| compound | space group | system | functional | remark | result |
|---|---|---|---|---|---|
| Nb7Sc2(001) surface | I4/mmm, no. 139 | - | ML-r2SCAN+rVV10 | - | work function Φ 3.15 eV |
| Y2Ba2O5 | Pbam, no. 55 | - | ML-PBE0 | - | electronic part of the relative permittivity (εel) 3.63 |
| Pm3ZnP6Pt20 | Fm-3m, no. 225 | - | ML-r2SCAN, quasi-harmonic to first order | - | average linear CTE at room temperature (r2SCAN) 10.0 ppm/°C |
| CsLuSe2 | R-3m | - | ML-r2SCAN meta-GGA | - | modulus of rigidity (G) 25.3 GPa |
| SnRh4Te3 | P63/mmc, no. 194 | - | ML-r2SCAN meta-GGA | - | plasma frequency ωp 3.93 eV |
| FeNiCuKrS4 | P-1, no. 2 | - | ML-r2SCAN meta-GGA | - | intrinsic resistivity at 300 K 103 μΩ cm |
| Mg2TiN3 | Immm | (010) surface | ML-r2SCAN meta-GGA | - | work function Φ 4.53 eV |
| PbPN3 | Cmcm, no. 63 | - | ML-HSE06 hybrid DFT | - | predicted Eg 2.22 eV |
| Cs4NaSiBiAs2(2-1-11) surface | P31, no. 144 | - | ML-r2SCAN meta-GGA | - | VBM depth below vacuum 1.90 eV |
| ZrAl2O5 | Fdd2, no. 43 | - | ML-r2SCAN+rVV10 | - | heat of formation -3.42 eV/atom |
| VGa2ZnO6(0001) surface | P63/m, no. 176 | - | ML-r2SCAN meta-GGA | - | VBM depth below vacuum 4.88 eV |
| MgHo2Si2(100) surface | P4/mbm, no. 127 | - | ML-r2SCAN meta-GGA | - | surface energy σ 1.45 J m-2 |
| Hf3Rh5 on GaAs(001) | - | - | ML-r2SCAN meta-GGA | - | interfacial energy σ 0.92 J m-2 |
| AlRb2CsS3 | C2/m, no. 12 | calculated at 300 K | ML-r2SCAN meta-GGA | - | monoisotopic lattice thermal conductivity 0.48 W/m-K |
| Al2Ca2O5 | Fmmm, no. 69 | Cl_O center, in the growth environment that most promotes this defect | ML-r2SCAN with HSE06 band edges | further charges may be stable | ΔHf (EF = E_VBM + Eg/2) 1.79 eV |
| Co9Ga2Dy5 | Immm, no. 71 | - | ML-r2SCAN meta-GGA | - | ħω_p (r²SCAN) 2.10 eV |
| Cs2LiGaAs2 | P-4m2 | - | ML-HSE06 hybrid DFT | - | predicted Eg 1.09 eV |
| Sr3AlAs3 | P32 | - | ML-r2SCAN meta-GGA | - | compression modulus 43.0 GPa |
| Al2Zn2Sc3 | R-3m, no. 166 | - | ML-r2SCAN meta-GGA | - | plasma frequency ωp 3.05 eV |
| MgSi2O5(120) surface | Pbcn, no. 60 | from the bulk band edges | ML-HSE06 hybrid DFT | - | VBM depth below vacuum 9.04 eV |
| Ta (111) grown on Pr (0001) | - | - | ML-r2SCAN+rVV10 | this method failed a lab check | interfacial work of separation 2.93 J m-2 |
| junction between Ge0.96875Si0.03125 and Al0.125In0.875P, strained to GaAs (001) | - | - | ML-HSE06 with spin–orbit coupling | this method failed a lab check | conduction-band offset (second layer minus the first layer) 0.06 eV |
| single-layer InSe/IrTe2 interface | - | - | ML-r2SCAN+rVV10 | - | unrelaxed work of adhesion 0.28 J m-2 |
| AlC6As | P63mc, no. 186 | v_C center | ML-r2SCAN with HSE06 band edges | further charges may be stable | (0/1+) defect level above the top of the valence band 0.78 eV |